All values below are estimates from a machine-learned model of what the named method would give, not calculations or measurements. Some random noise has been added.

Estimated interstitial-to-cluster binding energy for the Mg4V cluster in diamond cubic Si (Fd3̄m) after capturing the C_i defect (remark: all defects neutral) (ML-predicted HSE06): 1.96 eV.
Applied to the Ru-Nb pair (Ru_Ge–Nbᵢ) in zinc-blende Si₀.₅Ge₀.₅ (an ordered alloy), ML-predicted HSE06 gives the binding energy (positive if they attract) (between neutral defects) as 2.0 eV.
Turning to the Ag(111)/matlockite-structured LaOBr(001) stack with Mn at a coverage of 1/3 ML between the layers (remark: not checked against measurements), the ML-predicted r²SCAN relaxed work of separation amounts to 0.29 J/m^2.
Turning to a vacancy decorated with three Ga and one In on adjacent substitutional sites in α-germanium, the ML-predicted HSE06 full dissociation energy (cost of separating the cluster into a vacancy and individual dopants, all neutral) amounts to 3.0 eV.
Estimated incremental binding energy (separate cluster and interstitial minus the combined complex, all neutral) for an interstitial H atom attached to the vacancy-dopant cluster Mg4V in diamond cubic Si (Fd-3m) (ML-predicted HSE06): 3.1 eV.
Note on an interface between La3Sn7 and Ge(001) containing Zn at an interstitial site (remark: an idealized interface): segregation energy (minimum dopant energy over interface sites minus its energy within the semiconductor) with ML-predicted r²SCAN is about -2.0 eV.
In this work, the work of adhesion (energy per area to part the interface into relaxed surfaces, leaving the impurity where the energy is lower) for Nb(110) in contact with Ta-ended TaN(0001) (tungsten carbide type) across an interface containing H at an areal density of 13.5 nm^-2 (remark: not checked against measurements) at the ML-predicted r²SCAN level is 3.0 J/m^2.
With ML-predicted HSE06, the binding energy (neutral defects, isolated defects minus complex) for interstitial F next to interstitial Na in zinc-blende SiGe (F-43m, an ordered alloy) is 1.3 eV.
Question: For the Ni interstitial at the buried interface of Hf5Ge3-covered SiGe(110) (remark: an idealized interface), what is the segregation energy (minimum dopant energy over interface sites minus its energy within the semiconductor) in ML-predicted r²SCAN? Answer: -1.1 eV.
What does ML-predicted HSE06 give for the binding energy (positive if they attract) (between neutral defects) of a complex of Si incorporated on the W sublattice and the vanadium interstitial in 2H-tungsten disulfide? 2.39 eV.
ML-predicted r²SCAN dopant segregation energy for the ScB2/Ge(001) heterointerface hosting an extra Fe atom between lattice sites (remark: an idealized interface): -3.11 eV.
For reference, the ML-predicted r²SCAN interfacial work of separation for the interface between Ag(111) and rutile-structured OsO2(101) containing an amount of N equivalent to 0.62 ML (remark: not checked against measurements) is 0.1 J/m^2.
Turning to interstitial Ni placed at the Zn-on-Si(110) interface (remark: an idealized interface), the ML-predicted r²SCAN segregation energy (final minus initial energy as the dopant leaves the semiconductor interior for the best interface site) amounts to -1.6 eV.
Question: For a monovacancy with three C and one Sn substituted in its first shell in diamond cubic Si (Fd-3m), what is the total complex binding energy (summed formation energies of the neutral constituents minus that of the neutral cluster) in ML-predicted HSE06? Answer: 2.0 eV.
